compound	space group	system	method	remark	result
MgZn2F6·6H2O	Immm	-	ML-r2SCAN+rVV10	-	shear modulus 21.4 GPa
Ba<sub>2</sub>Hg(BO<sub>3</sub>)<sub>2</sub>	C2/c	-	ML-r2SCAN	-	static dielectric constant 9.2
Ni2HfZrS6	P21	-	ML-r2SCAN+rVV10	-	bulk elastic modulus 64 GPa
Ni<sub>3</sub>As<sub>2</sub>Se<sub>8</sub>	P-3m1	-	ML-r2SCAN+rVV10	-	hole effective mass 1.51 m₀
ThGa4Pb6W2C5	Amm2	-	ML-r2SCAN, quasi-harmonic to first order	-	r²SCAN orientation-averaged coefficient of linear thermal expansion at 300 K 11.4 ×10⁻⁶ K⁻¹
Ti<sub>12</sub>AlSn<sub>3</sub>	I-4m2	-	ML-r2SCAN, quasi-harmonic to first order	-	r²SCAN orientation-averaged coefficient of linear thermal expansion at 300 K 9.0 ×10⁻⁶ K⁻¹
Fe<sub>5</sub>Si<sub>2</sub>Ni<sub>2</sub>B<sub>3</sub>	P-4m2	-	ML-r2SCAN	-	ΔE<sub>f</sub> -0.27 eV per atom
AlAs/In<sub>0.0625</sub>Al<sub>0.5625</sub>Ga<sub>0.375</sub>As<sub>0.3125</sub>P<sub>0.6875</sub> heterostructure (substrate: GaAs<sub>0.25</sub>P<sub>0.75</sub>(110))	-	-	ML-HSE06 + SOC	this method failed a lab check	valence band lineup (first layer measured from the second layer) 0.18 eV
Y<sub>5</sub>Al<sub>3</sub>	C2/m	(111)-oriented surface	ML-r2SCAN	-	work function φ 3.03 eV
Ca4TaSbO9	P-3c1	-	ML-r2SCAN	-	high-frequency dielectric constant ε<sub>∞</sub> 3.67
ZrSn<sub>2</sub>O<sub>6</sub>	C2/m	(10-1)-oriented surface	ML-r2SCAN+U	-	valence band maximum below the vacuum level 7.40 eV
amorphous Ta0.8Ti0.2O2.4 on 4H-SiC	-	-	ML-r2SCAN with hybrid band edges	a learned potential made the glass; this method failed a lab check	electron tunneling barrier 0.19 eV